Estimates, from a fitted model

For each compound: ML-estimated incompressibility [GPa]; ML-estimated Young's modulus [gigapascals]; ML-estimated thermal conductivity k [W/(m K)]
Nb0.4Ta0.6C0.994 = 330 502 48.9
EuZrBTe5 = 33 42 0.95
Sb(Mo3Se4)2 = 63 70 2.04
LaH9.97Rb0.03N2OF5 = 29 33 1.26
Ir0.42Cr0.58O2 = 260 260 15.1
AsP2Pb2O9 = 54 69 1.28
CuAgF2 = 60 34 1.15
calcium hydride fluoride (CaHF) = 62 100 4.96
barium diboride (BaB2) = 65 110 15.4
Sn0.1IrPt0.9 = 310 290 39.6
YbGa4W2 = 150 180 13.4
Pd0.975Mg1.05Te0.585Se0.39 (F-43m) = 75 74 2.27
Ti3Sn4SeS9 = 37 54 0.85
GdZnO3 = 150 160 3.75
MgGeS2 = 50 77 2.54
K2Li6La2Fe3O10 = 80 110 2.01
Ru0.96Ir0.04S3 = 110 190 9.5
LiNb3 = 130 100 26.4
Au0.19Pd0.81Te2 = 63 72 13.0
Zn0.67Fe0.33Se = 56 66 2.96
HfZr6O14 = 180 240 4.06
Cs2Eu2Cd3Fe8Sb10 = 37 53 1.42
Ba(RbP3)4 (Im-3) = 16 23 1.02
Y(AsF6)F2 = 26 40 1.87
P4H4BrNO6 = 18 27 1.84
Mn2AgO4 = 150 90 2.79
Ta3NO9 = 140 160 2.30
Tm2Mn3Si5 = 130 210 3.64
Sm1.94Bi0.06Ir2O7 = 200 190 3.35
C2Cu6H8Ru = 71 77 5.5
TbYI2O8 = 80 90 1.38
Sr3Mo2(SiO4)3 = 130 160 3.56